Machine-learning estimates, not calculations

c-boron nitride, pair made of a B vacancy and B-site Y (V_B–Y_B) by ML-estimated hybrid DFT (HSE06) => association energy (positive means attraction) for neutral pair from neutral constituents 2.24 eV
monoclinic hafnium oxide, pair made of a H interstitial and Hf-site P (H_i–P_Hf) by ML-estimated hybrid DFT (HSE06) => association energy (positive means attraction) for P_Hf[1+] + H_i[1+] -> (P_Hf–H_i)[2+] 0.51 eV